Estimated by a model fitted to DFT

Na(110) on Ti-ended Ti2SC(0001) (211 MAX structure); surrogate r2SCAN+rVV10 (remark: this method has passed no lab check, and failed one on pairs that react); work of separation 1.24 J/m^2
Ca3SnO(110) on top of AlAsO4(01-12); surrogate r2SCAN+rVV10; work of separation 2.41 J/m^2
Pm-3m SrMg(111) on Pm-3m ErMg(111); surrogate r2SCAN+rVV10; work of separation 1.73 J/m^2
Ta2AlC(0001) on top of InPS4(100); surrogate r2SCAN+rVV10 (remark: this method failed a lab check: work of separation); work of separation 2.61 J/m^2
ThNi2(10-10) on top of WTe2(001); surrogate r2SCAN+rVV10; work of separation 1.71 J/m^2
F-43m BAs(110) on C2/m Lu2Si2O7(010); surrogate r2SCAN+rVV10; work of separation 0.44 J/m^2
CaS(100) on top of HfSiO4(110); surrogate r2SCAN+rVV10; work of separation 0.49 J/m^2
Pt3Te4(0001) on top of α-W(110); surrogate r2SCAN+rVV10; work of separation 2.15 J/m^2
V5Si3(101) on top of MgPd(111); surrogate r2SCAN+rVV10; work of separation 3.08 J/m^2
SrTl(100) on top of Cr3Si(100); surrogate r2SCAN+rVV10; work of separation 2.15 J/m^2
TiAl(001) on top of Ag(110); surrogate r2SCAN+rVV10; work of separation 3.15 J/m^2
BaBr2(001) on top of ThS2(001); surrogate r2SCAN+rVV10; work of separation 0.58 J/m^2